# Output of a DFT surrogate for possibly hypothetical materials (not calculations)

formula & symmetry & case & theory & remark & result \\
\hline
cubic PbNpF$_6$ & Fm$\bar{3}$m & - & ML-r²SCAN & - & shear modulus μ 17 GPa \\
hexagonal Ti$_6$BTe$_2$ & P$\bar{6}$2m & - & ML-r²SCAN+D4 & - & formation energy from the elements -0.6 eV atom⁻¹ \\
tetragonal caesium dimolybdate & P4$_2$/ncm & - & ML-r²SCAN & - & hole effective mass m$_h$* 11 m_0 \\
LaTa2TiSn4Pd4 & P21/c & - & ML-r²SCAN & - & bulk elastic modulus 123 GPa \\
monoclinic MnAlO$_4$ & P2$_1$/c & - & ML-HSE & - & predicted band gap E$_g$ 0.6 eV \\
monoclinic NbCo$_2$CdP$_3$(11$\bar{1}$) surface & Pm & - & ML-r²SCAN & - & γ$_{surf}$ 1.1 J m⁻² \\
monoclinic FeGe$_4$V$_3$Se$_{20}$(20$\bar{3}$) surface & Pm & - & ML-r²SCAN+rVV10 & - & γ$_{surf}$ 0.2 J m⁻² \\
orthorhombic manganese selenate & Pnma & - & ML-r²SCAN+U & - & hole effective mass m$_h$* 6 m_0 \\
crystalline VTc on amorphous HfO2 & - & - & ML-r²SCAN & a learned potential made the glass & unrelaxed work of adhesion 2.9 J m⁻² \\
Bi4(P2Se6)3 & P-1 & - & ML-HSE & - & predicted band gap E$_g$ 2.1 eV \\
orthorhombic SrLa$_2$O$_4$ & Cmcm & nitrogen atom occupying an oxygen lattice site ($\mathrm{N_{O}}$), defect formation energy minimized over growth conditions & ML-r²SCAN with HSE06 band edges & further charges may be stable & defect formation energy E^f for a mid-gap Fermi level 1.4 eV \\
La(CN2)F & Cmcm & (010) surface, from the bulk band edges & ML-HSE & - & ionization energy 6.7 eV \\
amorphous Si43Mg31Ti26 oxide & - & - & an ML model of a learned potential & - & density (d) 2.9 g/cm³ \\
orthorhombic K$_2$Sb$_4$O$_{11}$ & Pmma & - & ML-r²SCAN & - & formation energy from the elements -1.7 eV atom⁻¹ \\
ZnSe/Al0.9375Ga0.0625As0.9375Sb0.0625 on GaAs(001) & - & - & ML-HSE06 with spin–orbit coupling & this method failed a lab check & valence band offset E$_v$(ZnSe) − E$_v$(Al$_{0.9375}$Ga$_{0.0625}$As$_{0.9375}$Sb$_{0.0625}$) -0.7 eV \\
orthorhombic Rb$_2$CoRh$_2$S$_4$ & Fmmm & yttrium atom occupying a rhodium lattice site ($\mathrm{Y_{Rh}}$) & ML-r²SCAN+rVV10 with HSE06 band edges & further charges may be stable & (+/0) defect level above the top of the valence band 1.0 eV \\
rhombohedral PrZnAsO & R$\bar{3}$m & - & ML-HSE & - & electronic contribution to the dielectric constant 8 \\
orthorhombic K$_2$AuBi & Cmcm & - & ML-r²SCAN & - & bulk elastic modulus 17 GPa \\
cubic BaTaNa$_3$ & Pm$\bar{3}$m & - & ML-r²SCAN & - & Drude plasma energy ħΩ_p 2.6 eV \\
Hf & P63/mmc & dilute Sb solute & ML-r²SCAN & - & enthalpy of dissolution of the solute from its elemental form -0.9 eV \\
RbSn4ScSb2Te2 & P-42m & (001) surface & ML-r²SCAN+rVV10 & - & electron work function 1.6 eV \\
Co(0001)/GaN(10$\bar{1}$0) interface & - & - & ML-r²SCAN+rVV10 with HSE06 band edges & - & electron injection barrier 1.3 eV \\
orthorhombic SiNb$_{11}$(110) surface & Immm & - & ML-r²SCAN & - & electron work function 4.0 eV \\
tetragonal NaSrMg$_2$ & P4/nmm & - & ML-r²SCAN & - & predicted band gap E$_g$ 0.0 eV \\
tetragonal Mo$_4$B & P4/mmm & - & ML-r²SCAN & - & predicted band gap E$_g$ 0.0 eV \\
glassy Al$_{26}$Te$_{27}$Se$_{47}$ & - & - & ML-r²SCAN+rVV10 & a learned potential made the glass & mass per unit volume 4.5 g/cm³ \\
tetragonal Ni$_8$Al$_2$Si(100) surface & I422 & - & ML-r²SCAN & - & γ$_{surf}$ 2.3 J m⁻² \\
hexagonal CdS(10$\bar{1}$0)/rhombohedral RbTmS$_2$(0001) & - & - & ML-r²SCAN+rVV10 with HSE06 band edges & 4f levels left out & valence band offset E$_v$(CdS) − E$_v$(RbTmS$_2$) -2.3 eV \\
monoclinic Fe$_3$RhO$_7$ & Cm & - & ML-HSE & - & predicted band gap E$_g$ 0.7 eV \\
KNaTlVO4 & C2/m & - & ML-r²SCAN & - & predicted band gap E$_g$ 3.5 eV \\
monoclinic MgNiZrO$_4$ & P2$_1$/c & - & ML-r²SCAN+U & - & predicted band gap E$_g$ 3.7 eV \\
Si3W5Cu2 & P4mm & - & ML-r²SCAN & - & predicted band gap E$_g$ 0.0 eV \\